Approximate values: calculated results with some random noise added.

For a defect pair of a Si vacancy and Si-site P (V_{Si}–P_{Si}) in 4H-silicon carbide (P63mc, No. 186) (remark: P_Si–v_Si can rearrange into a lower defect), the (-1/-2) double acceptor level below the conduction band at the approximate HSE06 level of theory is 0.84 eV.
Entry for a defect pair of H at an interstitial site and a Zr vacancy (H_{i}–V_{Zr}) in HZO (Pc, No. 7, ordered alloy structure) (remark: the host may rearrange around v_Zr–H_i(+2); a lower state of v_Zr–H_i(+2) may be missing; the host may rearrange around v_Zr–H_i(+1)): approximate HSE06 (+2/+1) double donor level below the conduction band = about 5.10 eV.
The value we adopt for the approximate HSE06 (0/-1) acceptor level below the conduction band of a defect pair of Si-site Mg and Si-site Ge (Mg_{Si}–Ge_{Si}) in α-quartz silica (P3221, No. 154) is about 5.5 eV.
Density functional theory with approximate HSE06 puts the (+1/0) donor level below the conduction band for H at an interstitial site (H_{i}) in 2H-tungsten diselenide (P63/mmc, No. 194) at 0.55 eV.
With approximate HSE06, the (+1/-1) transition level below the conduction band for a defect pair of an As vacancy and Ga-site In (V_{As}–In_{Ga}) in zinc-blende gallium arsenide is about 0.69 eV.
As for a defect pair of C at an interstitial site and Au on a lattice site (C_{i}–Au_{Si}) in diamond cubic silicon (remark: Au_Si–C_i(+1) can rearrange into a lower defect; Au_Si–C_i can rearrange into a lower defect), the (+1/0) donor level below the conduction band with approximate HSE06 comes out at 1.06 eV.
Our approximate HSE06 estimate of the (+1/0) donor level below the conduction band for S on N's site next to a vacancy of N in wurtzite GaN (P63mc) is 0.66 eV.
The approximate HSE06 data give the (0/-1) acceptor level below the conduction band for Au on Si's site next to N on Si's site in diamond cubic Si (Fd-3m) as about -0.17 eV.
Based on approximate HSE06, the (+1/-1) transition level below the conduction band for a defect pair of Cu at an interstitial site and Hf-site Zr (Cu_{i}–Zr_{Hf}) in baddeleyite-type hafnium oxide is estimated at 1.09 eV.
